compound; functional; remark; result
amorphous Mg79Y21 oxide; an ML model of a learned potential; -; density ρ 3.58 g/cm^3
Al0.5Ga0.5As0.3125P0.6875/GaAs0.5625P0.4375 on GaAs0.9375Sb0.0625(001); ML-HSE06 with spin–orbit coupling; this method failed a lab check; hole barrier from the first layer into the second layer -0.37 eV